Formula	Symmetry	Method	Static εr
MnGa7As3S7	C2	ML-HSEsol	9.4
Al2O2(SeO3)	P21/c	ML-r2SCAN meta-GGA	7.6